Surrogate-model predictions

hexagonal La2O3, Ag at a La site paired with substitutional Fe on the La sublattice by estimated HSE06 (remark: shallow levels aren't counted) => +2/+1 level, VBM-referenced 0.32 eV
2H-MoS2 (P63/mmc), nearest-neighbour pair of one Be atom in place of a host Mo atom and the Zr_Mo substitutional defect by ML-predicted HSE06 (remark: shallow levels aren't counted) => transition level above valence band (-2/-3) 1.2 eV